Surrogate-model predictions for real and hypothetical materials (not first-principles results)

We ran ML-r²SCAN on cubic Nb-Pt-Ag compound Nb6PtAg (Pm-3) and found that its Drude plasma frequency is 3.11 eV.
When tetragonal SrCaCuNi3As4 (P-4m2) is calculated with ML-r²SCAN, the Drude plasma frequency is 3.83 eV.
We ran ML-r²SCAN on tetragonal La-Mg-Sn-Pt compound La4Mg3Sn2Pt5 (I-42m) and found that its Drude plasma frequency is 2.39 eV.
When orthorhombic Cr-Ni-Mn-Fe compound CrNiMnFe (Pmm2) is calculated with ML-r²SCAN, the Drude plasma frequency is 3.68 eV.
When orthorhombic W-Rh compound W3Rh11 (Pbcn) is calculated with ML-r²SCAN, the Drude plasma frequency is 4.07 eV.
We ran ML-r²SCAN on tetragonal W-Ru-Co compound W2RuCo9 (P4/mmm) and found that its Drude plasma frequency is 3.50 eV.
When triclinic Mn16IrPt7RhAu7 (P1) is calculated with ML-r²SCAN, the Drude plasma frequency is 2.75 eV.
When hexagonal Ca4Al2Ge3Au3 (P63/mmc) is calculated with ML-r²SCAN, the Drude plasma frequency is 2.74 eV.
We ran ML-r²SCAN on orthorhombic Sc8Bi2AsPBr2 (C222) and found that its Drude plasma frequency is 1.95 eV.
We ran ML-r²SCAN on Bi4Pt32Rh7Au (C2/m) and found that its Drude plasma frequency is 2.94 eV.
We ran ML-r²SCAN on orthorhombic Mn16In8C7N (Immm) and found that its intraband plasma energy at the r2SCAN level is 2.08 eV.
We ran ML-r2SCAN+rVV10 on monoclinic La6GeSb2Te3 (C2/m) and found that its Drude plasma frequency is 3.26 eV.
When cubic Co-Ir-Zn-Mg compound CoIrZnMg (F-43m) is calculated with ML-r²SCAN, the Drude plasma frequency is 4.97 eV.
When monoclinic Ta6VIn2Co2S14 (P21/m) is calculated with ML-r²SCAN, the Drude plasma frequency is 1.09 eV.
When monoclinic Zn5Ga5Cu4Ir2Ru4 (Cm) is calculated with ML-r²SCAN, the Drude plasma frequency is 3.79 eV.
When monoclinic strontium platinum antimonide Sr2PtSb (P21/m) is calculated with ML-r²SCAN, the Drude plasma frequency is 2.34 eV.
We ran ML-r2SCAN+U on monoclinic silver copper palladium fluoride AgCuPd2F8 (C2/m) and found that its Drude plasma frequency is 0.92 eV.
When monoclinic rhodium copper antimonide RhCu3Sb4 (P2/m) is calculated with ML-r²SCAN, the Drude plasma frequency is 5.65 eV.
We ran ML-r²SCAN on tetragonal Sc-Mg-Ag compound Sc4MgAg5 (P4/mmm) and found that its Drude plasma frequency is 4.84 eV.
We ran ML-r²SCAN on Y2Co3Si (R-3m) and found that its Drude plasma frequency is 3.29 eV.
We ran ML-r²SCAN on orthorhombic platinum manganese nitride Pt3MnN (Cmmm) and found that its Drude plasma frequency is 3.73 eV.
We ran ML-r²SCAN on tetragonal V-Pd-Cu compound VPd9Cu2 (P4/mmm) and found that its Drude plasma frequency is 3.70 eV.
When orthorhombic YZn3CuNiSn2 (Cmcm) is calculated with ML-r²SCAN, the Drude plasma frequency is 4.35 eV.
We ran ML-r2SCAN+rVV10 on orthorhombic zirconium bismuth antimonide Zr3Bi2Sb (Cmcm) and found that its Drude plasma frequency is 2.50 eV.
When hexagonal nickel aluminum silicide Ni3Al9Si (P63/mmc) is calculated with ML-r²SCAN, the Drude plasma frequency is 4.57 eV.
When rhombohedral La-Rh-Pd compound La3Rh7Pd2 (R-3m) is calculated with ML-r²SCAN, the Drude plasma frequency is 3.06 eV.
When triclinic ordered NiTe3.6Se2.4Pd2 (P-1) is calculated with ML-r2SCAN+rVV10, the Drude plasma frequency is 2.22 eV.
When YPt2ZnAl (I-4m2) is calculated with ML-r²SCAN, the Drude plasma frequency is 5.80 eV.
When Sm21ReIr7N9 (Pm-3m) is calculated with ML-r²SCAN, the Drude plasma frequency is 2.04 eV.
We ran ML-r²SCAN on tetragonal Cu4O4TeS (P4/mmm) and found that its Drude plasma frequency is 2.46 eV.
When NdDyTe2 (P63mc) is calculated with ML-r2SCAN+rVV10, the Drude plasma frequency is 3.08 eV.
We ran ML-r²SCAN on Zr4NbAl3 (P4/mmm) and found that its Drude plasma frequency is 3.17 eV.